Calculated results with some random noise added

{"compound": "α-quartz GeO2", "system": "defect pair of a Ge vacancy and Si replacing Ge (V_Ge–Si_Ge)", "method": "approximate HSE06", "remark": "Si_Ge–v_Ge(-4) may not be converged; Si_Ge–v_Ge can rearrange into a lower defect; v_Ge(-4) may not be converged; v_Ge can rearrange into a lower defect", "binding energy (positive if they attract) (Fermi level at the conduction band's bottom) [eV]": -0.57}